Rough figures, taken from calculations and perturbed at random.

The table lists the approximate HSE06 hybrid DFT binding energy (positive if they attract) (between neutral defects) for Ca on Zr's site next to Sr on Zr's site in monoclinic ZrO2 (P21/c) (remark: the host may rearrange around Ca_Zr–Sr_Zr(0); the host may rearrange around Ca_Zr(0); the host may rearrange around Sr_Zr(0)) as about 1.0 eV.
The binding energy (positive if they attract) (Fermi level at mid-gap) obtained with approximate HSE06 hybrid DFT for an In_Ge-O_i pair in diamond-cubic germanium (Fd-3m) is about -0.12 eV.
The hole barrier from the first layer into the second that approximate dielectric-dependent hybrid+SOC assigns to the SrSnO3–KNbO3 heterointerface, coherently strained to (001)-oriented BaTiO3 is about -0.62 eV.
For reference, the approximate HSE06+SOC hole barrier from the first layer into the second for the Zn0.1875Mg0.8125Se0.8125Te0.1875–In0.4375Al0.25Ga0.3125As0.25P0.125Sb0.625 heterointerface, coherently strained to (110)-oriented GaSb is about -1.55 eV.
Within the approximate HSE06+SOC approximation, the hole barrier from the first layer into the second for the Al0.625In0.375Sb–Ga0.4375In0.5625Sb heterointerface, coherently strained to (001)-oriented InP0.25Sb0.75 takes the value -0.31 eV.
